Estimates, from a fitted model

For each compound: ML-estimated band gap [electron volts]; ML-estimated characteristic Debye temperature [kelvins]
Sn3Ga4: 0.52, 240
Sr2Nb2TeO10: 3.58, 390
Zn0.19Mn0.81Ga2Se4: 2.51, 240
Sr3Pd2O5F4: 1.93, 350
Sr0.03Ca2.97TeO6: 4.28, 520
Na0.9Cs0.1SmP2S6 [P21/c]: 2.69, 240
Cs2BaGeSe4: 2.70, 140
YCuSTe: 1.47, 240
Mn0.45Zn0.55SiN2: 3.82, 690
K0.0935Na0.0165MnH0.15O2.05: 1.33, 470
Ni2AlVO6: 2.24, 610
NaHfCuS3: 1.69, 250
Sr7SiN6: 1.64, 310
Rb4BiAs3Se7: 1.08, 150
Rb0.42Cs0.58PbI3: 1.96, 100
Y6TiTeS10: 0.97, 310
PFe0.95Cr0.05O3: 2.96, 480
Sr3Sn0.87Bi2.13Se8: 0.75, 200
Cs10Zn4Ge4S17: 3.42, 170
EuLa2SiTe6: 0.90, 170
NdVMnO5: 1.85, 410
Hf0.2Ta0.8N0.5O1.5: 2.28, 440
SbAs0.8P0.2O4 [P21/m]: 3.90, 270
Sr3Tb2O5Cl2: 5.09, 340